These calculated values have been blurred a little, so none is exact

{"formula": "wurtzite GaN", "sg": "P63mc", "case": "Cd on Ga's site next to interstitial Li", "xc": "approximate HSE06", "binding energy (positive if they attract) (Cd_Ga(-1) + Li_i(+1) → Cd_Ga–Li_i(0)) [eV]": 0.62}
{"formula": "4H-silicon carbide", "case": "nearest-neighbor Cᵢ–Nᵢ pair", "xc": "approximate HSE06", "remark": "N_i can rearrange into a lower defect", "binding energy (positive if they attract) (Fermi level at the conduction band's bottom) [eV]": 1.84}
{"formula": "monoclinic hafnium oxide", "case": "nearest-neighbor Nb_Hf–Sr_Hf pair", "xc": "approximate HSE06", "transition level above valence band (-1/-2) [eV]": 4.15}
{"formula": "alpha-Al2O3", "sg": "R-3c", "case": "C on Al's site next to Si on Al's site", "xc": "approximate HSE06", "remark": "C_Al–Si_Al(-2) has rearranged away from the named sites; the host may rearrange around C_Al–Si_Al(-2)", "transition level below conduction band (-1/-2) [eV]": 2.27}
{"formula": "wurtzite aluminum nitride", "case": "nearest-neighbor Ge_Al–Nᵢ pair", "xc": "approximate HSE06", "remark": "the host may rearrange around Ge_Al–N_i(-4); Ge_Al–N_i(-4) may not be converged", "binding energy (positive if they attract) (Ge_Al(-1) + N_i(-3) → Ge_Al–N_i(-4)) [eV]": 0.46}